Crystal; Functional; Remark; Formation energy [eV/atom]
a-Al–Si–Y–O (18.8 at.% Al, 11.7 at.% Si, 7.2 at.% Y and 62.3 at.% O); ML-r2SCAN meta-GGA; a learned potential made the glass; -3.2